This document contains no calculations or measurements, only machine-learned estimates of what each named method would give. Some random noise has been added.

System: a nearest-neighbor Si_O–Be_Al pair in corundum (aluminum(III) oxide); functional: estimated HSE; binding energy (positive if they attract) (between neutral defects): 2.9 eV.
Q: What is the estimated HSE E$_b$ (isolated defects minus complex) for neutral pair from neutral constituents for the Co$_{i}$-Sc$_{i}$ associate in m-HfO$_2$? A: about 0.15 eV.
For a system consisting of the (As_{Zn}–Cl_{i}) defect complex in B4 ZnO, the estimated HSE association energy for neutral defects (> 0 is attractive) is about 3.53 eV.
The value we adopt for the estimated HSE E$_{bind}$ (energy released on pairing) for neutral pair from neutral constituents of a complex of antimony on the nitrogen site and tellurium on the nitrogen site in 2H-AlN is 0.9 eV.
Density functional theory with estimated HSE puts the pairing energy (neutral pair from neutral constituents, energy cost of separating the pair) for vanadium at an interstitial site neighboring a substitutional Ru impurity at the Ce site in ceria (CeO2) (Fm-3m) at about 4.5 eV.
The predicted pair binding energy (neutral pair from neutral constituents, positive = bound) for the Sc–As complex (ScSn–AsO) in rutile SnO₂, using estimated HSE, is about 0.64 eV.
Method: estimated HSE; property: pair binding energy (isolated defects minus complex) for neutral defects; structure: O in an interstitial position complexed with Ni in an interstitial position in zinc-blende ZnSe; value: 2.1 eV.
The estimated HSE prediction for the association energy (energy released on pairing) for neutral pair from neutral constituents of the vacancy-nitrogen pair (V_{Be}–N_{i}) in wurtzite beryllium oxide (P63mc) is 5.7 eV.
